| formula | space group | theory | double refraction at long wavelengths |
|---|---|---|---|
| Rb2LaPuAs12S13 | C2 | ML-r2SCAN+rVV10 shifted to the HSE06 gap | 0.16 |
| H28C25N4O7 | C2/c | ML-r2SCAN shifted to the HSE06 gap | 0.3 |